Machine-learning estimates for real and hypothetical materials:

Calculations on Cl_{Se} in TeSe5 (C2, no. 5) with ML-HSE06 hybrid DFT (remark: further charges may be stable) yield a transition level above valence band (+1/0) of 0.7 eV.
Calculations on V_{N} in BaGe2O2N2 (Pbcn, no. 60) with ML-r2SCAN with HSE06 band edges (remark: further charges may be stable) yield a transition level above valence band (+1/0) of 2.7 eV.
Calculations on v_{P} in C7H10V3FAsO12P3 (P-1, no. 2) with ML-DD-RSH-CAM (remark: further charges may be stable) yield a transition level above valence band (+1/0) of 2.0 eV.
Calculations on Se_{Zn} in ordered Zn0.25Mg0.75Se (P-43m, no. 215) with ML-r2SCAN with HSE06 band edges (remark: further charges may be stable) yield a transition level above valence band (+1/0) of 0.9 eV.
Calculations on I_{Te} in ZnCd2MgTe4 (I-4, no. 82) with ML-DD-RSH-CAM (remark: further charges may be stable) yield a transition level above valence band (+1/0) of 2.5 eV.
With ML-HSE06 hybrid DFT, we obtain for Cl_{O} in Lu2BaO4 (Pnma, no. 62) (remark: further charges may be stable) a transition level above valence band (+1/0) of 4.7 eV.
Calculations on C_{Sb} in potassium antimonide (Fm-3m, no. 225) with ML-HSE06 hybrid DFT (remark: further charges may be stable) yield a transition level above valence band (+1/0) of 0.9 eV.
Calculations on V_{C} in calcium acetylide (I4/mmm, no. 139) with ML-HSE06 hybrid DFT (remark: further charges may be stable) yield a transition level above valence band (+1/0) of 1.7 eV.
Calculations on Al_{Mg} in ordered Mg0.25Cd0.75Te (Amm2, no. 38) with ML-r2SCAN+rVV10 with HSE06 band edges (remark: further charges may be stable) yield a transition level above valence band (+1/0) of 1.9 eV.
Calculations on Pt_{Pa} in PaPtRbS3 (Cmcm, no. 63) with ML-HSE06 hybrid DFT (remark: further charges may be stable) yield a transition level above valence band (+1/0) of 0.2 eV.
Calculations on Ir_{O} in bismuth selenite (P21/c, no. 14) with ML-HSE06 hybrid DFT (remark: further charges may be stable) yield a transition level above valence band (+1/0) of 2.2 eV.
With ML-HSE06 hybrid DFT, we obtain for N vacancy in MgSiN2 (Pna21) (remark: further charges may be stable) a transition level above valence band (+1/0) of 3.8 eV.
Calculations on H_{i} in Ti3Pb2O8 (C2/m, no. 12) with ML-HSE06 hybrid DFT (remark: further charges may be stable) yield a transition level above valence band (+1/0) of 2.4 eV.
With ML-r2SCAN with HSE06 band edges, we obtain for F_{S} in Ti2Sm2O5S2 (I4/mmm, no. 139) (remark: further charges may be stable; 4f levels left out) a transition level above valence band (+1/0) of 2.0 eV.
With ML-HSE06 hybrid DFT, we obtain for Mg on Cu's site in Cu2CdSnS4 (I-42m) (remark: further charges may be stable) a transition level above valence band (+1/0) of 1.1 eV.
Calculations on Tm on Ca's site in CaBr2·6H2O (P321) with ML-r2SCAN+rVV10 with HSE06 band edges (remark: further charges may be stable; 4f levels left out) yield a transition level above valence band (+1/0) of 5.4 eV.
Calculations on Fe_{Ca} in Ca3Rb4H10 (Cmce, no. 64) with ML-HSE06 hybrid DFT (remark: further charges may be stable) yield a transition level above valence band (+1/0) of 2.3 eV.
With ML-r2SCAN with HSE06 band edges, we obtain for C_{O} in BZO (R-3c, no. 167) (remark: further charges may be stable) a transition level above valence band (+1/0) of 2.7 eV.
Calculations on V_{S} in lead hexathiohypodiphosphate (P21/c, no. 14) with ML-HSE06 hybrid DFT (remark: further charges may be stable) yield a transition level above valence band (+1/0) of 0.7 eV.
Calculations on I_{Te} in tin(II) telluride (Pnma, no. 62) with ML-HSE06 hybrid DFT (remark: further charges may be stable) yield a transition level above valence band (+1/0) of 0.5 eV.
With ML-r2SCAN with HSE06 band edges, we obtain for V_{Se} in olivine-type Mg2SiSe4 (remark: further charges may be stable) a transition level above valence band (+1/0) of 1.2 eV.
Calculations on V_{As} in Mg2SrAs2 (P-3m1, no. 164) with ML-DD-RSH-CAM (remark: further charges may be stable) yield a transition level above valence band (+1/0) of 2.1 eV.
Calculations on Al on Mg's site in MgGa6GeP8 (I-42m) with ML-HSE06 hybrid DFT (remark: further charges may be stable) yield a transition level above valence band (+1/0) of 2.1 eV.
Calculations on N_{O} in lithium triniobate (Cmcm, no. 63) with ML-HSE06 hybrid DFT (remark: further charges may be stable) yield a transition level above valence band (+1/0) of 1.0 eV.
Calculations on Ta_{i} in lanthanum tantalate (Pbcn, no. 60) with ML-r2SCAN with HSE06 band edges (remark: further charges may be stable) yield a transition level above valence band (+1/0) of 4.5 eV.
With ML-r2SCAN with HSE06 band edges, we obtain for O_{i} in SrSi4O9 (P321, no. 150) (remark: further charges may be stable) a transition level above valence band (+1/0) of 1.4 eV.
With ML-HSE06 hybrid DFT, we obtain for V on Ti's site in CaSc2TiO6 (R3) (remark: further charges may be stable) a transition level above valence band (+1/0) of 2.4 eV.
Calculations on V_{Se} in AgBaSeF (P4/nmm, no. 129) with ML-DD-RSH-CAM (remark: further charges may be stable) yield a transition level above valence band (+1/0) of 1.2 eV.
With ML-HSE06 hybrid DFT, we obtain for In_{Cd} in ordered Cd0.75Zn0.25Se (P-43m, no. 215) (remark: further charges may be stable) a transition level above valence band (+1/0) of 1.7 eV.
Calculations on interstitial H in HgCd2Se3 (Cc) with ML-r2SCAN+rVV10 with HSE06 band edges (remark: further charges may be stable) yield a transition level above valence band (+1/0) of 0.9 eV.
With ML-r2SCAN with HSE06 band edges, we obtain for interstitial V in CaV2O6 (Pbcn) (remark: further charges may be stable) a transition level above valence band (+1/0) of 2.7 eV.
Calculations on Ni_{Zn} in AlZnON (Pmc21, no. 26) with ML-r2SCAN with HSE06 band edges (remark: further charges may be stable) yield a transition level above valence band (+1/0) of 0.9 eV.